Machine-learning estimates, not calculations

According to ML-HSE06, a nickel interstitial complexed with a vanadium interstitial in monoclinic HfO2 has a binding energy of the complex ((Ni_i-vanadium_i)′′′ formed from Ni_i′′ + vanadium_i′, energy released on pairing) of 0.51 eV.
According to estimated HSE06, substitutional Sc on the Al site directly beside the Y_Al substitutional defect in α-Al2O3 has a fixed-charge binding energy (q = +1) of 0.26 eV.
According to ML-predicted HSE06, B on Si's site next to In on C's site in 4H-SiC (remark: shallow levels aren't counted) has a ε(+1/0) − E_V of 0.92 eV.